Surrogate-model predictions

When the Pb(001)/YB-terminated YB$_2$(11$\bar{2}$1) interface is calculated with ML-estimated r2SCAN+rVV10 (remark: this method has passed no lab check, and failed one on pairs that react), the work of separation is 1.3 J/m².

We ran ML-estimated r2SCAN+rVV10 on the PtSn$_2$(110) [Fm$\bar{3}$m]/La(111) [Fm$\bar{3}$m] interface and found that its work of separation is 2.4 J/m².